Estimated by a model fitted to DFT

* Ce(111) on a Re-ended ReB2(0001) (rhenium diboride structure) substrate: estimated r²SCAN+rVV10 (remark: this method has passed no lab check, and failed one on pairs that react) work of separation 3.95 J m-2
* tetragonal HfO2(100) deposited on MgSe2(110): estimated r²SCAN+rVV10 work of separation 1.15 J m-2
* ilmenite-type CaSnO3(0001) deposited on BaNiO3(10-10): estimated r²SCAN+rVV10 work of separation 1.34 J m-2
* Pm-3m TiIr3(110) on P-1 Mg2V2O7(001): estimated r²SCAN+rVV10 (remark: this method failed a lab check: work of separation) work of separation 1.63 J m-2